Machine-learning estimates, not calculations

At the ML-estimated HSE level, a defect pair of substitutional lithium on the gallium site and substitutional zirconium on the gallium site in gallium arsenide shows a binding energy of the complex (neutral defects, energy cost of separating the pair) of 1.67 eV.

At the ML-estimated HSE level, a defect pair of substitutional barium on the indium site and substitutional scandium on the indium site in IGZO in P2/m (an ordered alloy) shows a binding energy of the complex (neutral defects, energy cost of separating the pair) of 0.18 eV.